Machine-learning estimates, not calculations

## wurtzite AlN, Ti on the Al sublattice as a nearest neighbour of the Ta_Al substitutional defect
ML-HSE06 results
pair binding energy at total charge +3: -1.04 eV

## hafnon, HfSiO4, vacant O site next to As occupying one Hf site
surrogate HSE06 results
remark: shallow levels aren't counted
transition level above valence band (+1/-1): 4 eV

## bixbyite yttrium(III) oxide, interstitial vanadium atom complexed with an Y-site vacancy
surrogate hybrid DFT (HSE06) results
remark: shallow levels aren't counted
charge-state transition level (-/2-) referenced to the VBM: 4.43 eV

## α-Al2O3, lanthanum atom occupying an aluminum site next to a Cl_i interstitial
ML-estimated HSE06 results
binding energy at E_F = mid-gap: 0.6 eV

## monoclinic ZrO2 (space group P21/c), Ba_Zr substitution next to a Ta_Zr substitution
ML-HSE06 results
remark: shallow levels aren't counted
+1/-1 level relative to the VBM: 1.43 eV

## Ge, Bi_int^+1, diamond-cubic
ML-estimated r2SCAN results
kinetic barrier to long-range diffusion: 1.26 eV

## zinc-blende GaAs (space group F-43m), B_Ga-Ca_Ga pair
surrogate HSE06 results
binding energy of the pair in charge state -1: 0.22 eV

## m-HfO2, Ti in place of one Hf atom beside Ta replacing a Hf atom
ML-estimated HSE06 results
remark: shallow levels aren't counted
position of the -1/-2 level above the VBM: 5.28 eV

## alpha-quartz SiO2 (space group P3221), O_Si substitution next to an O interstitial
ML-estimated HSE06 results
remark: shallow levels aren't counted
ε(-2/-3) − E_V: 7.7 eV

## cubic CeO2, Y_Ce substitution beside substitutional Mn on the Ce sublattice
ML-HSE06 results
remark: shallow levels aren't counted
position of the -1/-2 level above the VBM: 1.94 eV

## beta-Si3N4, Fe on Si's site next to Ti on Si's site
surrogate HSE06 results
association energy for Fe_Si(-2) + Ti_Si(-1) → Fe_Si–Ti_Si(-3): -0.79 eV

## diamond, extra Be atom between lattice sites immediately neighbouring S on the C sublattice
estimated HSE06 results
remark: shallow levels aren't counted
depth of the +2/+1 level below the CBM: 3.06 eV